{"formula": "amorphous Zn69In16Ga12Ge3 oxide", "xc": "ML-r2SCAN meta-GGA", "remark": "a learned potential made the glass", "static dielectric constant": 12.9}
{"formula": "amorphous Mg48Al29Sr23 oxide", "xc": "ML-r2SCAN meta-GGA", "remark": "a learned potential made the glass", "E_form [eV per atom]": -2.97}
{"formula": "amorphous Hf₀.₆Nd₀.₄O₁.₈/1L-WSe₂ interface", "xc": "ML-r2SCAN with hybrid band edges", "remark": "a learned potential made the glass; this method failed a lab check; 4f levels left out", "conduction band offset (Hf₀.₆Nd₀.₄O₁.₈ relative to WSe₂) [eV]": 2.38}
{"formula": "SrPb4Se5", "sg": "I4/mmm", "case": "(110) surface", "xc": "ML-r2SCAN+rVV10", "ionization potential [eV]": 4.64}
{"formula": "Lu₃Cd/amorphous alumina", "xc": "ML-r2SCAN meta-GGA", "remark": "a learned potential made the glass; this method failed a lab check", "EWF [eV]": 3.42}
{"formula": "amorphous As90Sc10 oxynitride with 40% N", "xc": "ML-r2SCAN meta-GGA", "remark": "a learned potential made the glass", "predicted gap with tail states [eV]": 2.40}
{"formula": "a-SiO₂-ZrO₂-B₂O₃ (25.3 mol% ZrO₂ and 5.3 mol% B₂O₃, balance SiO₂)", "xc": "ML-r2SCAN meta-GGA", "remark": "a learned potential made the glass", "static dielectric constant": 6.08}
{"formula": "Sc₂MgGaN (112)", "sg": "P4/mmm", "xc": "ML-r2SCAN meta-GGA", "work function Φ [eV]": 3.14}
{"formula": "a-Y₂O₃-SiO₂-Sc₂O₃ (40 mol% SiO₂ and 7.2 mol% Sc₂O₃, balance Y₂O₃)", "xc": "an ML model of a learned potential", "mass density [g/cm^3]": 4.47}
{"formula": "BaAc₂Sc₂O₇", "sg": "P4₂/mnm", "xc": "ML-r2SCAN and HSE06", "low-frequency dielectric constant": 25.4}
{"formula": "amorphous Nd₀.₆Sc₀.₄O₁.₂₉N₀.₁₄/gallium nitride interface", "xc": "ML-r2SCAN with hybrid band edges", "remark": "a learned potential made the glass; this method failed a lab check; 4f levels left out", "conduction band offset (Nd₀.₆Sc₀.₄O₁.₂₉N₀.₁₄ relative to GaN) [eV]": 1.39}
{"formula": "Sc2Ga2O5", "sg": "P63/mmc", "xc": "ML-HSE06 hybrid DFT", "predicted bandgap energy [eV]": 2.85}
{"formula": "Hf2B", "sg": "P63/mmc", "case": "(0001) surface", "xc": "ML-r2SCAN meta-GGA", "adsorption energy of OOH calculated with the r²SCAN functional [eV]": 1.40}
{"formula": "solid solution of hafnium in ruthenium at a temperature of 500 K", "xc": "ML-r2SCAN meta-GGA", "ΔG_seg (bulk → GB) [eV]": -0.48}
{"formula": "Ni₈Ge", "sg": "I4/mmm", "xc": "ML-r2SCAN meta-GGA", "intrinsic resistivity at 300 K [μΩ·cm]": 5.4}
{"formula": "cerium(001)/Ti-terminated titanium diboride (0001) interface", "xc": "ML-r2SCAN+rVV10", "remark": "this method failed a lab check", "work of separation W_sep [J/m²]": 3.23}
{"formula": "RbMgNbO₄", "sg": "Pna2₁", "xc": "ML-r2SCAN meta-GGA", "electron effective mass m* [m₀]": 0.92}
{"formula": "Zr₃Ta₂SnGe₅ (101)", "sg": "P-42m", "xc": "ML-r2SCAN meta-GGA", "work function Φ [eV]": 4.30}
{"formula": "Pb(001) on N-ended TaN(0001) (tungsten carbide structure)", "xc": "ML-r2SCAN+rVV10", "remark": "this method failed a lab check", "work of separation W_sep [J/m²]": 1.66}
{"formula": "Sc₂SeS₂", "sg": "Immm", "case": "As dopant on a Se site (As_{Se})", "xc": "ML-r2SCAN with HSE06 band edges", "remark": "further charges may be stable", "ε(0/+1) − E_v [eV]": 0.38}
{"formula": "Ca₂MnO₃F", "sg": "P4/nmm", "xc": "ML-HSE06 hybrid DFT", "predicted bandgap energy [eV]": 2.30}
{"formula": "Ta₃Bi₅ (10-12)", "sg": "P6/mmm", "xc": "ML-r2SCAN meta-GGA", "work function Φ [eV]": 4.16}
{"formula": "GaF₂", "sg": "C2/c", "case": "at 300 K", "xc": "ML-r2SCAN meta-GGA", "κ_L (isotopically pure) [W m-1 K-1]": 1.19}
{"formula": "Li₂FeAs₄O₁₂", "sg": "Pnna", "xc": "ML-HSE06 hybrid DFT", "predicted bandgap energy [eV]": 2.27}
{"formula": "Mn₂Ir₆Ge", "sg": "R3m", "xc": "ML-r2SCAN meta-GGA", "E_f [eV per atom]": -0.18}
{"formula": "ZrTiSbP", "sg": "P-6m2", "xc": "ML-r2SCAN, quasi-harmonic to first order", "r²SCAN orientation-averaged coefficient of linear thermal expansion at 300 K [×10⁻⁶ K⁻¹]": 8.7}
{"formula": "amorphous Fe86Sn14", "xc": "ML-r2SCAN meta-GGA", "remark": "a learned potential made the glass; the modulus is about 15% above a fully relaxed glass's", "modulus of elasticity [GPa]": 118}
{"formula": "Y₆Ti₁₅Ga₃Rh₇", "sg": "P-3m1", "xc": "ML-HSE06 hybrid DFT", "predicted bandgap energy [eV]": 0.00}
{"formula": "a-Sb₆₆Te₂₅Se₉", "xc": "ML-r2SCAN with HSE06's shift", "remark": "a learned potential made the glass; this method failed a lab check", "predicted E_g (Tauc) [eV]": 0.33}
{"formula": "nickel diarsenide/H-terminated diamond(111) Schottky junction", "xc": "ML-r2SCAN with HSE06 band edges", "remark": "this method failed a lab check", "Schottky barrier to the conduction band [eV]": 4.86}
{"formula": "RaTeS₃", "sg": "P2₁/m", "xc": "ML-HSE06 hybrid DFT", "remark": "without LO-TO splitting", "maximum zone-center phonon frequency (no LO-TO splitting) [1/cm]": 395}
{"formula": "trigonal lanthanum oxide (0001) on top of cubic SiGe(110), lattice match 2", "xc": "ML-r2SCAN+rVV10 with HSE06 band edges", "barrier height for holes going from La₂O₃ to SiGe [eV]": -3.33}